These calculated values have been blurred a little, so none is exact

| Compound | Space group | System | Method | Remark | Result |
|---|---|---|---|---|---|
| ordered zinc-blende GaInAs2 | P-4m2, No. 115 | diffusion of interstitial tantalum, 2+ charge state, unpaired electrons: 1 | approximate DFT (r2SCAN) | The search reached its limit of time before it had tried every likely hop, so a lower path is likelier than usual | migration barrier in the (0 0 1) plane 0.63 eV |
| bulk 2H-MoS2 | P6_3/mmc, No. 194 | diffusion of interstitial sodium, 1+ charge state | approximate hybrid DFT (HSE06) | r2SCAN's barrier changed by -0.16 eV from the smaller supercell to the larger, so it may not be converged in the cell's size | migration barrier in the (0 0 1) plane 0.99 eV |
| rutile GeO2 | P4_2/mnm, No. 136 | tungsten–vacancy pair moving on the germanium sublattice, 2- charge state | approximate DFT (r2SCAN) | - | migration energy barrier along the [0 0 1] direction 4.38 eV |
| hexagonal BN | P6_3/mmc, No. 194 | diffusion of interstitial phosphorus, 1+ charge state, unpaired electrons: 2 | approximate hybrid DFT (HSE06) | - | migration barrier in the (0 0 1) plane 0.26 eV |
| bulk 2H-WS2 | P6_3/mmc, No. 194 | diffusion of interstitial hydrogen, 1+ charge state | approximate DFT (r2SCAN) | - | migration barrier in the (0 0 1) plane 0.01 eV |
| SiGe | F-43m | Pt migration by the interstitial mechanism, ordered zinc-blende, charge 0 | approximate DFT (r2SCAN) | - | 3D migration energy barrier Em 0.74 eV |
| zinc-blende ZnTe | F-43m, No. 216 | sodium–vacancy pair moving on the zinc sublattice, 3- charge state | approximate DFT (r2SCAN) | The guest and the vacancy have formal charges of one sign, so they may repel, and be kept together only by the definition; In r2SCAN a form with the empty site further from the guest, or the host further rearranged, lies up to 0.2 eV below the lowest compact form | 3D migration energy barrier Em 1.01 eV |
| anatase TiO2 | I4_1/amd, No. 141 | hafnium–vacancy pair moving on the titanium sublattice, 4- charge state | approximate DFT (r2SCAN) | The r2SCAN search in 216 sites also met a path whose top is at only about 2.3 eV | migration barrier in the (1 0 -1) plane 2.75 eV |
| wurtzite GaN | P6_3mc, No. 186 | diffusion of interstitial tantalum, 3+ charge state | approximate hybrid DFT (HSE06) | In r2SCAN a form with the displaced host atom further from the guest, or the host further rearranged, lies up to 0.2 eV below the lowest compact form | migration barrier in the (0 0 1) plane 1.89 eV |
| zinc-blende GaP | F-43m, No. 216 | hafnium–vacancy pair moving on the gallium sublattice, 2- charge state | approximate DFT (r2SCAN) | - | 3D migration energy barrier Em 1.62 eV |